Estimated by a model fitted to DFT

formula	case	theory	remark	result
4H-SiC	1NN complex of one Ti atom in place of a host C atom with one N atom in an interstitial position	ML-predicted HSE06	shallow levels aren't counted	energy of the +2/+1 transition above the valence band top 0.71 eV
TaC	Hf on Ta moving with a neighbouring V_Ta, rock-salt	surrogate r2SCAN	-	migration energy 5.23 eV
wurtzite AlN	Ca_Al substitutional defect directly beside the Sn-on-Al substitution	ML-predicted HSE06	-	charge-conserving binding energy for Ca_Al(+1) + Sn_Al(+1) → Ca_Al–Sn_Al(+2) -0.2 eV
bulk 2H-MoS2	Fe interstitial paired with Ta substituting for Mo at nearest-neighbour distance	ML-estimated HSE06	-	binding energy (positive if they attract) (Fermi level at the conduction band's bottom) 0.36 eV